Estimated by a model fitted to DFT

* ScRh3(100) [Pm-3m]/ZnAl2Te4(100) [I-4] interface: estimated r2SCAN+rVV10 (remark: this method failed a lab check: work of separation) separation work 2.46 J/m²
* PrH2(110) [Fm-3m]/HoTl(110) [Pm-3m] interface: estimated r2SCAN+rVV10 separation work 1.86 J/m²
* C2/c Ta6S(10-1) on Fd-3m LaNi2(110): estimated r2SCAN+rVV10 separation work 3.56 J/m²
* P42/mnm MoO2(101) on P6/mmm YGa2(0001): estimated r2SCAN+rVV10 separation work 3.32 J/m²
* Pbcn V2C(010) on Pnma Fe3C(010): estimated r2SCAN+rVV10 separation work 5.31 J/m²
* HoTl(110) [Pm-3m]/Pt3Si(11-1) [C2/m] interface: estimated r2SCAN+rVV10 separation work 3.4 J/m²
* LaPt2(111) [Fd-3m]/BaGeO3(001) [P212121] interface: estimated r2SCAN+rVV10 (remark: this method failed a lab check: work of separation) separation work 1.21 J/m²
* TiSe2(0001) [P-3m1]/Mn2Au(001) [I4/mmm] interface: estimated r2SCAN+rVV10 separation work 1.49 J/m²
* I4/mcm Zr2Si(101) on I-42d AgGaSe2(110): estimated r2SCAN+rVV10 (remark: this method failed a lab check: work of separation) separation work 2.08 J/m²
* Al(110) [Fm-3m]/ZrW2(100) [Fd-3m] interface: estimated r2SCAN+rVV10 separation work 4.53 J/m²
* K(110) [Im-3m]/Nb4O5(201) [P42/nmc] interface: estimated r2SCAN+rVV10 separation work 0.69 J/m²
* Fm-3m SnF3(100) on Im-3 IrAs3(100): estimated r2SCAN+rVV10 separation work 0.34 J/m²
* Ge2ON2(110) [Cmc21]/ZrO2(210) [Pca21] interface: estimated r2SCAN+rVV10 separation work 2.08 J/m²
* TaN(11-20) [P-62m]/LaOF(001) [P4/nmm] interface: estimated r2SCAN+rVV10 (remark: this method failed a lab check: work of separation) separation work 1.01 J/m²
* Cs2TeBr6(111) [Fm-3m]/BaZnO2(10-10) [P3121] interface: estimated r2SCAN+rVV10 separation work 0.41 J/m²
* P6322 Ni3N(0001) on Fm-3m Na2S(111): estimated r2SCAN+rVV10 (remark: this method failed a lab check: work of separation) separation work 0.75 J/m²